Predictions of a model fitted to DFT for materials that may not exist.

With ML-r²SCAN+rVV10, we obtain for Pnma GeSe(100) on R-3 Y6WO12(10-11) (remark: this method failed a lab check) an ideal work of separation (W_sep) of 0.83 J/m².
Calculations on hexagonal CdSe(10-10) deposited on monoclinic Pt5Se4(001) with ML-r²SCAN+rVV10 (remark: this method failed a lab check) yield an ideal work of separation (W_sep) of 0.67 J/m².
With ML-r²SCAN+rVV10, we obtain for rhombohedral GeSb2Te4(0001) deposited on WO2(101) [P42/mnm] (remark: this method failed a lab check) an ideal work of separation (W_sep) of 0.85 J/m².
With ML-r²SCAN+rVV10, we obtain for tetragonal BaCu2O2(001) deposited on tetragonal InGaP2(112) [zincblende (110)] (remark: this method failed a lab check) an ideal work of separation (W_sep) of 1.04 J/m².
Calculations on tetragonal YSi2(001) deposited on cubic Ge(110) with ML-r²SCAN+rVV10 (remark: this method failed a lab check) yield an ideal work of separation (W_sep) of 1.67 J/m².
Calculations on P63mc GaN(11-20) on Pnma Ca3SiO(100) with ML-r²SCAN+rVV10 (remark: this method failed a lab check) yield an ideal work of separation (W_sep) of 1.41 J/m².
With ML-r²SCAN+rVV10, we obtain for zircon-type YVO4(110) deposited on layered LiNbO2(0001) (remark: this method failed a lab check) an ideal work of separation (W_sep) of 0.87 J/m².
With ML-r²SCAN+rVV10, we obtain for orthorhombic Sr2Ge(001) deposited on cubic HfPdSn(100) (remark: this method failed a lab check) an ideal work of separation (W_sep) of 1.64 J/m².